Machine-learning estimates, not calculations

cubic LuNiSb(110) on an orthorhombic BaPdS₂(110) substrate; surrogate r2SCAN+rVV10; work of separation: 1.65 J/m²
Al₃Sc(111) in contact with diamond-structured C(001); surrogate r2SCAN+rVV10 (remark: this method failed its lab check); work of separation: 2.88 J/m²
SnSe(010) [Cmcm] on a tetragonal LaOBr(001) substrate; surrogate r2SCAN+rVV10; work of separation: 0.32 J/m²
orthorhombic Pd₃S(001) on a rhombohedral Al₄C₃(0001) substrate; surrogate r2SCAN+rVV10 (remark: this method failed a lab check: work of separation); work of separation: 1.79 J/m²